# Approximate values from a learned model for materials that may not exist

We ran ML-r²SCAN+U on monoclinic Al2 O11 Sr1 Ta2 Zn2 (P2) and found that its magnetic moment is 0.00 μB/atom. When FeGeNi2Rh3Zn3 (R3m) is calculated with ML-r²SCAN, the magnetic moment is 0.42 μB/atom. We ran ML-HSE06 on hexagonal Al1 Ga1 P1 Sb1 (P-6) and found that its magnetic moment is 0.00 μB/atom. When monoclinic Au3 Ga16 Ir4 Mn1 (P2/c) is calculated with ML-r²SCAN, the magnetic moment is 0.00 μB/atom. When CaGe(BO3)2 (R-3) is calculated with ML-r²SCAN, the magnetic moment is 0.00 μB/atom. When orthorhombic Cl3 Li1 Sr1 (Cmcm) is calculated with ML-r²SCAN, the magnetic moment is 0.00 μB/atom. When BaCr14W (Cmmm) is calculated with ML-r²SCAN, the magnetic moment is 0.00 μB/atom. When orthorhombic Ba4 Ga3 Nd4 O16 Yb1 (Pna2_1) is calculated with ML-rev-vdW-DF2 (remark: 4f moments left out), the magnetic moment is 0.01 μB/atom.